Sm2Ta2SnO10 (P-1); ML-r²SCAN; E_form: -3.2 eV/atom